Approximate values: calculated results with some random noise added.

The conduction offset (film less substrate) obtained with approximate r²SCAN+rVV10 with HSE06 band edges for Ca3AsN (100) on top of AlAs (110) is about -0.58 eV.
Next is InGaO3 (0001) on top of Ba3Nb2O8 (0001), where approximate r²SCAN+rVV10 with HSE06 band edges puts the conduction offset (film less substrate) at -2.20 eV.
Next is Ba2TiO4 (001) on top of Zr3GeO8 (101), where approximate r²SCAN+rVV10 with HSE06 band edges puts the conduction offset (film less substrate) at about 0.63 eV.
Result for Sr3Ti2O7 (001) on top of Zn2SnO4 (001) [spinel (100)], approximate r²SCAN+rVV10 with HSE06 band edges level, conduction offset (film less substrate): 0.76 eV.
Applied to SnWO4 (010) on top of GaP (110), approximate r²SCAN+rVV10 with HSE06 band edges gives the conduction offset (film less substrate) as -0.64 eV.
Method: approximate r²SCAN+rVV10 with HSE06 band edges; property: conduction offset (film less substrate); structure: CdAs2 (110) on top of Sn2S3 (001); value: 0.1 eV.
Using approximate r²SCAN+rVV10 with HSE06 band edges, we find that the conduction offset (film less substrate) for trigonal La2O3 (0001) on top of GaS (0001) is 2.9 eV.
Turning to F-43m VFeSb(100) on Fm-3m NiO(100), the approximate r²SCAN+rVV10 with HSE06 band edges conduction offset (film less substrate) amounts to about -2.39 eV.
The approximate r²SCAN+rVV10 with HSE06 band edges data give the conduction offset (film less substrate) for P63/m Si3N4(10-10) on R-3m GeSb2Te4(0001) as 3.88 eV.
Approximate r²SCAN+rVV10 with HSE06 band edges predicts the conduction offset (film less substrate) for P41212 TeO2(101) on Fm-3m GeTe(100) to be 1.06 eV.
What does approximate r²SCAN+rVV10 with HSE06 band edges give for the conduction offset (film less substrate) of PbTi3O7 (001) on top of BAs (111)B? about -1.11 eV.
Note that the approximate r²SCAN+rVV10 with HSE06 band edges conduction offset (film less substrate) for BaCu2Se2 (001) on top of tetragonal PbTiO3 (100) is 1.06 eV.
With approximate r²SCAN+rVV10 with HSE06 band edges, the conduction offset (film less substrate) for Fm-3m LiBr(100) on P63/mmc YCuO2(10-10) is about 0.6 eV.
Applied to I4/mmm PbF4(001) on R-3m NiBr2(0001), approximate r²SCAN+rVV10 with HSE06 band edges gives the conduction offset (film less substrate) as -2.45 eV.
